ML estimates for known or invented materials (not first-principles results).

When Ac2La2YIn8Ga (P-3m1, trigonal) is calculated with ML-DFT-r2SCAN, the heat of formation is -0.6 eV atom⁻¹. We ran ML-r²SCAN+rVV10 on Sc4InBi3Ir2O6 (P-3) and found that its bulk modulus K is 98 GPa.